Output of a DFT surrogate for real and hypothetical materials (not calculations):

ML-r2SCAN meta-GGA predicts that YScNi4Ge2 in P-6m2 has an elastic constant (C44) of 55.1 GPa. ML-r2SCAN meta-GGA predicts that Sr2GaO4 in I4/mmm, No. 139 has an elastic constant (C44) of 56.7 GPa. ML-r2SCAN meta-GGA predicts that LaY2Fe6As3C3 in C2/m, No. 12 has an elastic constant (C44) of 63.8 GPa. ML-r2SCAN+rVV10 predicts that Ba3La2Mg2GaNi in Fm-3m has an elastic constant (C44) of 15.4 GPa. ML-r2SCAN meta-GGA predicts that NbV3W8O34 in Pmn21, No. 31 has an elastic constant (C44) of 36.2 GPa. ML-r2SCAN meta-GGA predicts that Nd3Pd4Ga2 in C2/m, No. 12 has an elastic constant (C44) of 23.8 GPa. ML-r2SCAN meta-GGA gives MgBe4SnP4 in P-3m1, No. 164 an elastic constant (C44) of 47.0 GPa. ML-r2SCAN meta-GGA predicts that Zr3Al2Ga4 in P6/mmm has an elastic constant (C44) of 81.1 GPa.